Machine-learning estimates, not calculations

formula	space group	case	method	result
diamond cubic Si	Fd-3m	C atom occupying a Si site next to a P_Si substitution	ML-predicted HSE06	binding energy in the neutral charge state -0.09 eV
HfO2	Pca21	interstitial Hf with Ba substituting for Hf as its nearest neighbour	ML-HSE06	binding energy of the 0 complex 1.32 eV
α-quartz SiO2	P3221	Ag on the Si sublattice with one Br atom in place of a host O atom as its nearest neighbour	ML-HSE06	energy released by the reaction Ag_Si(-3) + Br_O(-1) → Ag_Si–Br_O(-4) 0.14 eV
β-Ga2O3	-	Te replacing an O atom beside Hf on the Ga site	ML-estimated HSE06	energy gain upon Hf_Ga(+1) + Te_O(+2) → Hf_Ga–Te_O(+3) -0.8 eV
wurtzite GaN	-	substitutional Ba on the Ga site with one Cd atom in place of a host Ga atom as its nearest neighbour	surrogate HSE06	complex binding energy for total charge 0 0.69 eV
4H-SiC	-	nearest-neighbour configuration of Hf substituting for Si and Ti at a site normally held by C	ML-estimated HSE06	binding energy (positive if they attract) (Hf_Si(0) + Ti_C(+1) → Hf_Si–Ti_C(+1)) 0.47 eV
monoclinic ZrO2	P21/c	Be_i defect adjacent to a single O vacancy	ML-estimated HSE06	binding energy (positive if they attract) (v_O(+2) + Be_i(+2) → v_O–Be_i(+4)) -0.53 eV
C	Fd-3m	Se_C-Ni_i pair	ML-HSE06	binding energy (positive if they attract) (Se_C(0) + Ni_i(0) → Se_C–Ni_i(0)) 1.93 eV
α-Al2O3	-	one H atom in an interstitial position with P substituting for O as its nearest neighbour	ML-predicted HSE06	binding energy for P_O(+3) + H_i(+1) → P_O–H_i(+4) -0.42 eV